These calculated values have been blurred a little, so none is exact

## sapphire (Al₂O₃), F substituting for O complexed with C substituting for O
approximate DFT-HSE06 results
(+/0) CTL below the CBM: 5.19 eV

## monoclinic HfO₂, H at an interstitial site complexed with Mg substituting for Hf
approximate DFT-HSE06 results
(-/3-) CTL above the VBM: 4.39 eV

## 2H-WSe2 [P63/mmc], Nb on W's site next to a vacancy of Se
approximate DFT-HSE06 results
pairing energy (Nb_W⁻ + V_Se⁰ → (Nb_W-V_Se)⁻, positive means attraction): 0.09 eV

## h-BN, B-on-N antisite complexed with Al substituting for B
approximate DFT-HSE06 results
(2+/+) CTL above the VBM: 0.45 eV

## beta-Ga₂O₃ [C2/m, #12], Li substituting for Ga complexed with In substituting for Ga
approximate DFT-HSE06 results
remark: the host may rearrange around In_Ga–Li_Ga(+2); the host may rearrange around In_Ga–Li_Ga(+1)
(2+/+) CTL below the CBM: 4.11 eV

## c-Si, O at an interstitial site complexed with a substitutional Se dopant
approximate DFT-HSE06 results
(+/0) CTL above the VBM: 0.98 eV

## 4H-SiC [P63mc], O on C's site next to interstitial H
approximate DFT-HSE06 results
pairing energy (O_C²⁺ + Hᵢ⁻ → (O_C-Hᵢ)⁺, positive means attraction): 1.92 eV

## wurtzite GaN [P63mc], As on N's site next to interstitial Be
approximate DFT-HSE06 results
pairing energy (p-type limit, E_F = E_v, positive means attraction): 0.26 eV

## zinc blende InP [F-43m, #216], Mg substituting for In complexed with Be substituting for In
approximate DFT-HSE06 results
(0/2-) CTL above the VBM: 0 eV

## ZnGaInO₄ [P2/m, #10], Li substituting for Zn complexed with a Ga-on-Zn antisite, chemically ordered alloy
approximate DFT-HSE06 results
(+/0) CTL above the VBM: -0.15 eV

## zinc blende CdTe [F-43m, #216], Cl substituting for Te complexed with As substituting for Te
approximate DFT-HSE06 results
pairing energy (neutral defects, positive means attraction): 1.33 eV

## α-quartz SiO₂ [P3₂21, #154], K at an interstitial site complexed with Al substituting for Si
approximate DFT-HSE06 results
remark: the host may rearrange around Al_Si–K_i(-2); some electrons of Al_Si–K_i(-2) may be the host's own; the host may rearrange around K_i(-1)
pairing energy (Al_Si⁻ + Kᵢ⁻ → (Al_Si-Kᵢ)²⁻, positive means attraction): -0.36 eV